Surrogate-model predictions

| formula | symmetry | case | theory | remark | result |
|---|---|---|---|---|---|
| hexagonal lanthanum oxide | - | C substitutional on La complexed with a Sb substitutional on La (CLa–SbLa) | estimated HSE | - | binding energy of the complex for (C_La-Sb_La) (q = -1) formed from C_La (q = -1) + Sb_La (q = 0) (energy released on pairing) 1.35 eV |
| zinc-blende boron nitride | - | Zr substitutional on B complexed with Mn in an interstitial position (Zr_B–Mnᵢ) | ML-predicted HSE | - | binding energy of the complex for (Zr_B-Mnᵢ) (q = +4) formed from Zr_B (q = +1) + Mnᵢ (q = +3) (energy released on pairing) -1.36 eV |
| wurtzite gallium nitride | P6₃mc, No. 186 | I substitutional on N complexed with a Sc substitutional on Ga (IN–ScGa) | ML-predicted HSE | - | binding energy of the complex for (I_N-Sc_Ga) (q = 0) formed from I_N (q = 0) + Sc_Ga (q = 0) (energy released on pairing) 0.28 eV |
| beta-silicon nitride | P6₃/m, No. 176 | B substitutional on Si complexed with a missing Si atom (BSi–VSi) | surrogate HSE | - | binding energy of the complex for (B_Si-V_Si) (q = -1) formed from B_Si (q = -1) + V_Si (q = 0) (energy released on pairing) 0.75 eV |
| Si2N2O | Cmc21 | Be on Si's site next to interstitial Ni | ML-estimated HSE | - | binding energy of the complex for neutral defects (energy released on pairing) 4.02 eV |
| HfO2 | Pca21 | Ca on Hf's site next to Mg on Hf's site | surrogate HSE | shallow levels aren't counted | (0/2-) transition level above the valence band 1.33 eV |
| wurtzite ZnO | P63mc | Lu on Zn's site next to O on Zn's site | surrogate HSE | - | binding energy of the complex for EF at the CBM (energy released on pairing) 1.73 eV |
| monoclinic ZrO2 | P21/c | Hf on Zr's site next to Sn on Zr's site | ML-HSE | shallow levels aren't counted | (0/2-) transition level above the valence band 4.18 eV |
| 4H-silicon carbide | - | Al substitutional on C complexed with Cl in an interstitial position (Al_C–Clᵢ) | estimated HSE | shallow levels aren't counted | (0/2-) transition level above the valence band 2.94 eV |
| bulk 2H-molybdenum disulfide | - | Sb hopping between interstitial positions, +1 charge state | surrogate r²SCAN | - | migration barrier 1.04 eV |
| rock-salt magnesium oxide | - | Cl hopping between interstitial positions, +1 charge state | surrogate r²SCAN | - | migration barrier 1.97 eV |
| wurtzite beryllium oxide | - | P hopping between interstitial positions, +1 charge state | ML-estimated HSE | - | migration barrier 1.3 eV |
| zinc-blende gallium phosphide | - | migration of the Mn_Ga–V_Ga pair, -3 charge state | ML-r²SCAN | - | migration barrier 2.01 eV |
| α-alumina | R3̄c, No. 167 | Fe substitutional on Al complexed with N in an interstitial position (Fe_Al–Nᵢ) | ML-HSE | shallow levels aren't counted | (0/-) acceptor level below the conduction band 4.48 eV |
| WC-type tantalum nitride | - | migration of the O_Ta–V_Ta pair | ML-predicted r²SCAN | - | migration barrier 3.86 eV |
| HfZrO4 | Pc | P on Zr's site next to Ta on Hf's site, an ordered alloy | ML-estimated HSE | shallow levels aren't counted | (4-/6-) transition level above the valence band 5.5 eV |